Surrogate-model predictions

formula & space group & case & theory & remark & result \\
\hline
bixbyite scandium sesquioxide & - & Mg-Be pair (Mg$_{\mathrm{Sc}}$–Be$_{\mathrm{i}}$) & surrogate HSE & - & binding energy (positive if they attract) (Mg_Sc(-1) + Be_i(0) → Mg_Sc–Be_i(-1)) 0.27 eV \\
beta-trisilicon tetranitride & P6$_3$/m, #176 & Zr-O pair (Zr$_{\mathrm{Si}}$–O$_{\mathrm{i}}$) & ML-predicted HSE & shallow levels aren't counted & transition level above valence band (0/-2) 2.33 eV \\
zinc-blende gallium monophosphide & F$\bar{4}$3m, #216 & Si-F pair (Si$_{\mathrm{Ga}}$–F$_{\mathrm{i}}$) & ML-predicted HSE & - & binding energy (positive if they attract) (between neutral defects) 2.56 eV \\
alpha-quartz germanium(IV) oxide & P3$_1$21, #152 & complex formed by an interstitial F atom and an interstitial vanadium atom & surrogate HSE & - & binding energy (positive if they attract) (F_i(0) + vanadium_i(+2) → F_i–vanadium_i(+2)) 0.67 eV \\
diamond cubic elemental silicon & - & Pd-O pair (Pd$_{\mathrm{Si}}$–O$_{\mathrm{i}}$) & ML-estimated HSE & - & binding energy (positive if they attract) (Pd_Si(+1) + O_i(0) → Pd_Si–O_i(+1)) 0.36 eV \\
2H-WS2 & P63/mmc & Sn on W's site next to Ta on W's site & ML-estimated HSE & - & binding energy (positive if they attract) (between neutral defects) -0.11 eV \\
red copper oxide & Pn$\bar{3}$m, #224 & Ag interstitial migration, cuprite, +1 charge state & ML-r²SCAN & - & migration barrier 0.31 eV \\
monoclinic hafnium(IV) oxide & P2$_1$/c, #14 & Li-Sc pair (Li$_{\mathrm{Hf}}$–Sc$_{\mathrm{Hf}}$) & surrogate HSE & shallow levels aren't counted & transition level above valence band (+1/0) 0.58 eV \\
alpha-aluminum(III) oxide & - & Li-Mg pair (Li$_{\mathrm{Al}}$–Mg$_{\mathrm{Al}}$) & estimated HSE & shallow levels aren't counted & transition level above valence band (-1/-2) 1.71 eV \\
zinc-blende gallium monoarsenide & - & Ti-vacancy pair (Ti$_{\mathrm{Ga}}$–V$_{\mathrm{As}}$) & surrogate HSE & - & binding energy (positive if they attract) (Ti_Ga(+1) + v_As(+1) → Ti_Ga–v_As(+2)) 0.14 eV \\
A-lanthanum sesquioxide & - & W-Li pair (W$_{\mathrm{La}}$–Li$_{\mathrm{i}}$) & ML-HSE & shallow levels aren't counted & transition level above valence band (-1/-2) 4.58 eV \\
quartz (silicon(IV) oxide) & P3$_2$21, #154 & Li-Lu pair (Li$_{\mathrm{Si}}$–Lu$_{\mathrm{Si}}$) & estimated HSE & - & binding energy (positive if they attract) (Li_Si(-2) + Lu_Si(-1) → Li_Si–Lu_Si(-3)) -0.55 eV \\
molybdenite (moly disulfide) & P6$_3$/mmc, #194 & Ca-Ga pair (Ca$_{\mathrm{Mo}}$–Ga$_{\mathrm{Mo}}$) & ML-estimated HSE & - & binding energy (positive if they attract) (Ca_Mo(-1) + Ga_Mo(-1) → Ca_Mo–Ga_Mo(-2)) 0.62 eV \\
β-gallium sesquioxide & - & In-Y pair (In$_{\mathrm{Ga}}$–Y$_{\mathrm{Ga}}$) & ML-HSE & - & binding energy (positive if they attract) (In_Ga(0) + Y_Ga(0) → In_Ga–Y_Ga(0)) -0.02 eV \\
bromellite (beryllium monoxide) & - & vacancy-Na pair (V$_{\mathrm{Be}}$–Na$_{\mathrm{i}}$) & estimated HSE & shallow levels aren't counted & transition level above valence band (+2/+1) 0.01 eV \\
lanthanum aluminium oxide & R$\bar{3}$c, #167 & vanadium interstitial migration, rhombohedral, +2 charge state & ML-r²SCAN & - & migration barrier 1.97 eV \\
gold & Fm$\bar{3}$m, #225 & vacancy-assisted diffusion of substitutional Mo on Au sites, fcc & ML-predicted r²SCAN & - & migration barrier 1.09 eV \\
wurtzite gallium mononitride & - & complex formed by substitutional S on the N site and an interstitial vanadium atom & ML-predicted HSE & - & binding energy (positive if they attract) (Fermi level at the conduction band's bottom) 0.2 eV \\
cubic indium monophosphide & F$\bar{4}$3m, #216 & Sn-F pair (Sn$_{\mathrm{In}}$–F$_{\mathrm{i}}$) & ML-predicted HSE & - & binding energy (positive if they attract) (Sn_In(+1) + F_i(-1) → Sn_In–F_i(0)) 0.42 eV \\
monoclinic zirconium(IV) oxide & - & S-Ta pair (S$_{\mathrm{O}}$–Ta$_{\mathrm{Zr}}$) & ML-HSE & - & binding energy (positive if they attract) (S_O(+2) + Ta_Zr(+1) → S_O–Ta_Zr(+3)) -0.34 eV \\
tetragonal tin(II) oxide & - & Na-Nb pair (Na$_{\mathrm{Sn}}$–Nb$_{\mathrm{Sn}}$) & estimated HSE & - & binding energy (positive if they attract) (between neutral defects) 0.92 eV \\
zinc-blende Si$_{0.5}$Ge$_{0.5}$ & - & C-Si pair (C$_{\mathrm{Ge}}$–Si$_{\mathrm{i}}$), modeled as an ordered alloy & surrogate HSE & - & binding energy (positive if they attract) (C_Ge(0) + Si_i(0) → C_Ge–Si_i(0)) 1.25 eV \\
magnesium monoxide & Fm$\bar{3}$m, #225 & vacancy-Fe pair (V$_{\mathrm{Mg}}$–Fe$_{\mathrm{i}}$) & estimated HSE & shallow levels aren't counted & transition level above valence band (-1/-2) 6.1 eV \\
h-BN & P63/mmc & Be on B's site next to interstitial Ni & ML-estimated HSE & - & binding energy (positive if they attract) (Be_B(0) + Ni_i(+1) → Be_B–Ni_i(+1)) 2.71 eV \\
W & Im-3m & Hf migration by the vacancy mechanism, bcc, on W's site, paired with a vacancy of W & estimated r²SCAN & - & migration barrier 1.98 eV \\
wurtzite ZnO & P63mc & F on O's site next to N on O's site & ML-HSE & - & binding energy (positive if they attract) (F_O(+1) + N_O(0) → F_O–N_O(+1)) 0.09 eV \\
cubic Y2O3 & Ia-3 & Ca on Y's site next to interstitial Cl & ML-predicted HSE & shallow levels aren't counted & transition level above valence band (+1/0) 0.78 eV \\
zinc-blende ZnSe & F-43m & O on Se's site next to interstitial O & ML-predicted HSE & - & binding energy (positive if they attract) (between neutral defects) 0.58 eV \\
wurtzite aluminium nitride & - & Sr-Fe pair (Sr$_{\mathrm{Al}}$–Fe$_{\mathrm{i}}$) & estimated HSE & - & binding energy (positive if they attract) (Sr_Al(-1) + Fe_i(0) → Sr_Al–Fe_i(-1)) 0.38 eV \\
HfZrO4 & Pc & Ga on Hf's site next to interstitial F, an ordered alloy & ML-estimated HSE & - & binding energy (positive if they attract) (Ga_Hf(-1) + F_i(-1) → Ga_Hf–F_i(-2)) 0.17 eV \\
InGaZnO4 & P2/m & B on In's site next to Na on Ga's site, an ordered alloy & ML-HSE & shallow levels aren't counted & transition level above valence band (0/-1) 0.93 eV \\
CuAu-I ordered InGaAs2 & P-4m2 & Ca on Ga's site next to W on In's site, an ordered alloy & surrogate HSE & shallow levels aren't counted & transition level above valence band (+2/+1) 0.3 eV \\